Calculated results with some random noise added

When the Ga_Si-V_Si pair in silicon is calculated with approximate HSE06, the binding energy of the neutral pair is 1.16 eV. When a complex of a single Cu interstitial and Al at a site normally held by Hf at nearest-neighbour separation in baddeleyite-type HfO2 is calculated with approximate HSE06, the binding energy of the complex formed via Al_Hf(0) + Cu_i(+3) → Al_Hf–Cu_i(+3) is 1.15 eV.